Wherever a method is named below, the value is a machine-learned estimate of what it would give, not a calculation or measurement. Some random noise has been added.

Evaluating the neutral-state binding energy for the 1NN complex of Ru occupying one Si site with the Zr-on-Ge substitution in SiGe, ordered as zinc blende (the real alloy is random) with ML-estimated HSE06 gives about 1.3 eV.
Question: For SiGe, ordered as zinc blende (the real alloy is random) containing Al substituting for Ge and a single Cr atom replacing Ge as nearest neighbours, what is the neutral-pair binding energy in ML-estimated HSE06? Answer: 0.7 eV.
When W(110) deposited over an amount of S equivalent to 0.19 ML on rock salt-type TiN(001) (remark: this method has passed no lab check, and failed one on pairs that react) is treated with ML-estimated r2SCAN+rVV10, the relaxed adhesion energy (work per area to split the interface, minimized over which surface keeps the impurity) is 0.8 J/m².
Next is a vacancy decorated with three B on adjacent substitutional sites in Ge with an interstitial H atom attached (remark: all defects neutral), where ML-estimated HSE06 puts the binding energy of the added interstitial at about 3.2 eV.
For C occupying one Te site adjacent to substitutional La on the Cd site in zinc-blende CdTe, the defect-pair binding energy (all species neutral, positive for attraction) expected from ML-estimated HSE06 is 2.34 eV.
Based on ML-estimated r2SCAN, the segregation energy (minimum dopant energy over interface sites minus its energy within the semiconductor) for a substitutional Sb atom at the interface of SiGe(001) with an overlayer of Yb (remark: an idealized interface) is estimated at -2.06 eV.
What does ML-estimated HSE06 give for the pair binding energy of N on the Ge sublattice and a single Ga atom replacing Si in adjacent positions in the SiGe, ordered as zinc blende (the real alloy is random) lattice (remark: all defects neutral)? 1.53 eV.
In ML-estimated r2SCAN+rVV10, the relaxed adhesion energy (work per area to split the interface, minimized over which surface keeps the impurity) associated with Ta(110)/AlF3(10-10) (rhombohedral trifluoride structure) with P at 0.38 monolayer coverage between film and substrate (remark: this method failed a lab check: a work of adhesion's change between two substrates) is 0.27 J/m2.
ML-estimated r2SCAN relaxed separation energy per unit area for Ti-ended Ti2SC(0001) (211 MAX structure) covered first with 1/2 ML of O and then with Cu(111) (remark: not checked against measurements): 0.7 J/m2.
What does ML-estimated r2SCAN give for the relaxed work of adhesion of the CuPd(110)/anti-anatase-type Mo2N(001) boundary decorated with N at a dose of 2.8e14 cm^-2 (remark: not checked against measurements)? 1.8 J/m².
At the ML-estimated HSE06 level, the defect-defect binding energy for the Ca_Si substitutional defect directly beside Pd at a site normally held by Si in silicon (remark: all defects neutral) is 1.87 eV.
